triclinic ZnC₆O₃NH₁₄Cl [P1̄]
functional: ML-r2SCAN+rVV10
compression modulus: 17 GPa

Sc3HfGa8Al4 [Pm]
functional: ML-r²SCAN
compression modulus: 92 GPa